These notes report only estimates from a machine-learned model of what the named methods would give, not calculations or measurements. Some random noise has been added.

The surrogate HSE06 prediction for the binding energy of As substituting for Se paired with one Au atom in place of a host W atom at nearest-neighbour distance in bulk 2H-WSe2 (remark: all defects neutral) is 0.53 eV.
Next is Ba on a host lattice site directly beside substitutional Nb on the Ge site in Ge (Fd-3m), where surrogate HSE06 puts the neutral-pair binding energy at about 2.9 eV.
Method: surrogate r2SCAN; property: segregation energy (dopant energy at the best interface site minus that inside the semiconductor); structure: the Te-on-Ge substitution at the interface of Ge(001) with an overlayer of Ta (remark: an idealized interface); value: -2.0 eV.
The surrogate HSE06 prediction for the pair stabilization energy (energy saved by combining two neutral defects into a neutral complex) of one Fe atom in place of a host W atom paired with the V_Se defect at nearest-neighbour distance in bulk 2H-WSe2 is 1.11 eV.
Method: surrogate r2SCAN+rVV10; property: work of separation after relaxation; structure: the Ru(0001)/C-ended W2C(110) (ζ-Fe2N structure) stack with C at a dose of 7.5e14 cm^-2 between the layers (remark: this method has passed no lab check, and failed one on pairs that react); value: about 3.87 J/m2.
Note on a defect pair in ZnO with the Hf_Zn substitutional defect next to a single Cl atom replacing O: pair binding strength (energy by which the neutral pair lies below its separate neutral constituents) with surrogate HSE06 is -1.9 eV.
Note that the surrogate r2SCAN+rVV10 relaxed work of separation for Sb(0001) on CoSi(001) (FeSi structure) with N at a coverage of 1.25 ML trapped beneath the film (remark: this method has passed no lab check, and failed one on pairs that react) is 0.52 J/m².
The surrogate HSE06 value of the binding energy for substitutional Se on the Si site next to Nb substituting for Si in SiGe, ordered as zinc blende (the real alloy is random) (remark: all defects neutral) is 0.67 eV.
Q: What is the surrogate HSE06 binding energy (energy released when two neutral defects form a neutral pair) for the 1NN complex of one Pd atom in an interstitial position with substitutional Ba on the Zn site in wurtzite ZnO? A: about 0.7 eV.
Within surrogate HSE06, the attachment energy (one extra neutral interstitial joining a neutral cluster, positive if bound) for a vacancy decorated with one C on adjacent substitutional sites in silicon with interstitial Co attached comes to about 4.35 eV.
Based on surrogate HSE06, the binding energy (drop in energy from two distant neutral defects to one neutral pair) for a defect pair in SiGe, ordered as zinc blende (the real alloy is random) with Mg on the Ge sublattice next to Na at an interstitial site is estimated at 2.1 eV.
Property: complex binding energy (sum of the two neutral formation energies minus that of the neutral pair); system: the nearest-neighbour configuration of a single C interstitial and the F_i defect in zinc-blende ZnSe; surrogate HSE06 value: 2.0 eV.
Next is the Zr3Cu4Si2/Si(110) interface with P occupying one Si site (remark: an idealized interface), where surrogate r2SCAN puts the dopant segregation energy at about -0.9 eV.
